None of the values below was calculated or measured; each is a machine-learned estimate of what the named method would yield. Some random noise has been added.

According to estimated r2SCAN, the best-site segregation energy for Y2Au on Si(001) with the Sn-on-Si substitution at the interface (remark: an idealized interface) equals -0.3 eV.
Estimated HSE06 predicts the binding energy (cost of moving the two defects far apart, all species neutral) for As at a site normally held by Ge and interstitial Nb in adjacent positions in the germanium lattice to be 0.43 eV.
Applied to one Zn atom in an interstitial position immediately neighbouring the As-on-C substitution in SiC (F-43m), estimated HSE06 gives the neutral-pair binding energy as 0.1 eV.
Result for silicon containing one Mn atom in an interstitial position attached to a vacant site bordered by four Zn in substitutional positions (remark: all defects neutral), estimated HSE06 level, binding energy of the added interstitial: about 1.93 eV.
Evaluating the binding energy (energy released when two neutral defects form a neutral pair) for a complex of an interstitial Ag atom and a single Ru interstitial at nearest-neighbour separation in Ge (Fd-3m) with estimated HSE06 gives 1.19 eV.
When the Ba_Ga substitutional defect immediately neighbouring substitutional Bi on the O site in β-Ga2O3 is treated with estimated HSE06, the neutral-state binding energy is 1.22 eV.
For the Mo(110)/rock salt-type NaCl(110) interface with an amount of N equivalent to 2/3 ML (remark: this method failed a lab check: a work of adhesion's change between two substrates), the estimated r2SCAN+rVV10 work of separation is 0.6 J/m².
With estimated r2SCAN, the relaxed separation work for the NiAl(110)/MoC(10-10) (tungsten carbide structure) interface with an amount of S equivalent to 0.50 ML (remark: not checked against measurements) is 0.3 J/m².
For a single CB3V defect in germanium, estimated HSE06 gives the overall cluster binding energy (all species neutral, positive when more stable than the fully separated parts) as about 0.3 eV.
The segregation energy (final minus initial energy as the dopant leaves the semiconductor interior for the best interface site) that estimated r2SCAN assigns to the Bi-on-Si substitution at the interface that Si(111) forms with BaGe (remark: an idealized interface) is -1.36 eV.
